Machine-learning estimates, not calculations

With ML-predicted HSE06, we obtain for an extra O atom between lattice sites in the first coordination shell of Lu on the Hf sublattice in monoclinic HfO2 (remark: shallow levels aren't counted) a thermodynamic +2/+1 level above the valence band of 0.26 eV.

Calculations on a copper interstitial beside an arsenic atom occupying an aluminum site in α-Al2O3 [R-3c] with ML-predicted HSE06 (remark: shallow levels aren't counted) yield a transition level above valence band (+4/+3) of 1.87 eV.

Calculations on a nearest-neighbor pair of F in place of one C atom and Cl in place of one C atom in 4H-SiC with estimated HSE06 (remark: shallow levels aren't counted) yield a transition level for +2/+1 relative to the VBM of 2.2 eV.

With estimated HSE06, we obtain for Si at a site normally held by N as a nearest neighbour of Al at a site normally held by Ga in wurtzite GaN [P63mc] (remark: shallow levels aren't counted) a 0/-1 level relative to the VBM of 1.51 eV.

With surrogate HSE06, we obtain for a complex of one F atom in place of a host O atom and a single Nb atom replacing Si at nearest-neighbour separation in hafnon, HfSiO4 (remark: shallow levels aren't counted) a transition level above valence band (+1/0) of 4.73 eV.

Calculations on the N_O-O_i pair in monoclinic ZrO2 with estimated HSE06 (remark: shallow levels aren't counted) yield a -1/-3 charge-state transition energy above the VBM of 2.89 eV.

Calculations on P at a site normally held by O as a nearest neighbour of an extra K atom between lattice sites in alpha-quartz SiO2 with estimated HSE06 (remark: shallow levels aren't counted) yield a (+2/+1) level measured from the valence band maximum of 1.84 eV.